ML-r²SCAN with HSE06 band edges gives a vacancy on the strontium sublattice in monoclinic O5 Ru1 Sr1 (space group P2₁/m, no. 11) (remark: further charges may be stable) a transition level above valence band (+1/0) of 1.12 eV.

ML-r²SCAN with HSE06 band edges gives F vacancy in Cs2TlPaF8 (space group I-4m2) (remark: further charges may be stable) a transition level above valence band (+1/0) of 3.67 eV.

ML-HSE06 hybrid DFT gives Bi on Li's site in RbLiTiSe3 (space group P-1) (remark: further charges may be stable) a transition level above valence band (+1/0) of 1.48 eV.

ML-DD-RSH-CAM gives a hydrogen interstitial in tetragonal N2 Sr1 Zr1 (space group I4₁/amd, no. 141) (remark: further charges may be stable) a transition level above valence band (+1/0) of 1.37 eV.

ML-r²SCAN with HSE06 band edges predicts that interstitial Nb in Nb2O5 (space group P212121) (remark: further charges may be stable) has a transition level above valence band (+1/0) of 3.77 eV.

ML-HSE06 hybrid DFT predicts that a tin substitutional on bismuth in monoclinic Bi2 O4 Sr1 (space group C2/m, no. 12) (remark: further charges may be stable) has a transition level above valence band (+1/0) of 1.92 eV.

ML-HSE06 hybrid DFT predicts that a vacancy on the niobium sublattice in rhombohedral Mg4 Nb2 O12 Te1 (space group R3m, no. 160) (remark: further charges may be stable) has a transition level above valence band (+1/0) of 1.32 eV.

ML-DD-RSH-CAM predicts that the oxygen self-interstitial in orthorhombic Co1 O4 Rh2 (space group Pnma, no. 62) (remark: further charges may be stable) has a transition level above valence band (+1/0) of 0.65 eV.

ML-r²SCAN with HSE06 band edges predicts that a vacancy on the selenium sublattice in tetragonal Er2 Hf2 S5 Se2 (space group I4/mmm, no. 139) (remark: further charges may be stable; 4f levels left out) has a transition level above valence band (+1/0) of 1.55 eV.

ML-HSE06 hybrid DFT predicts that a hydrogen interstitial in trigonal Hf1 S2 (space group P3̄m1, no. 164) (remark: further charges may be stable) has a transition level above valence band (+1/0) of 1.81 eV.

ML-HSE06 hybrid DFT gives a selenium substitutional on phosphorus in triclinic P2 Pt1 Si3 (space group P1, no. 1) (remark: further charges may be stable) a transition level above valence band (+1/0) of 0.97 eV.

ML-r²SCAN with HSE06 band edges predicts that a lithium interstitial in monoclinic O2 Si1 (space group C2/m, no. 12) (remark: further charges may be stable) has a transition level above valence band (+1/0) of 6.27 eV.

ML-r²SCAN with HSE06 band edges gives a vacancy on the germanium sublattice in monoclinic As3 Ge2 Mg2 Sb1 (space group C2, no. 5) (remark: further charges may be stable) a transition level above valence band (+1/0) of 0.16 eV.

ML-HSE06 hybrid DFT predicts that Eu on Mg's site in Mg6SeS5 (space group C2/m) (remark: further charges may be stable) has a transition level above valence band (+1/0) of 1.24 eV.

ML-DD-RSH-CAM gives a vacancy on the oxygen sublattice in rhombohedral Ba3 O9 Sc4 (space group R3̄m, no. 166) (remark: further charges may be stable) a transition level above valence band (+1/0) of 4.71 eV.

ML-r²SCAN with HSE06 band edges gives a zinc substitutional on lithium in triclinic Li2 O7 W2 (space group P1̄, no. 2) (remark: further charges may be stable) a transition level above valence band (+1/0) of 3.82 eV.